Estimated by a model fitted to DFT

body-centered cubic W (111)/ZnGeO3 (0001) junction by ML-estimated r2SCAN+rVV10 (remark: this method failed a lab check: work of separation) -> ideal work of separation (W_sep) 2.09 J/m^2
P42/mnm Ti2N(111) on P-3m1 Sc2C(0001) by ML-estimated r2SCAN+rVV10 -> ideal work of separation (W_sep) 2.97 J/m^2